Surrogate-model predictions

With estimated r2SCAN+rVV10, we obtain for W2C(010) on a Nb2Se(100) substrate a work of separation W_sep of 3.21 J/m².

With estimated r2SCAN+rVV10, we obtain for Nb2C(011) on a perovskite CaSnO3(010) substrate (remark: this method failed a lab check: work of separation) a work of separation W_sep of 3.06 J/m².

With estimated r2SCAN+rVV10, we obtain for Pt(110) on a Ta2GaC(0001) substrate a work of separation W_sep of 6.24 J/m².

With estimated r2SCAN+rVV10, we obtain for RuAl(100) on a LaAsTe(101) substrate (remark: this method failed a lab check: work of separation) a work of separation W_sep of 3.06 J/m².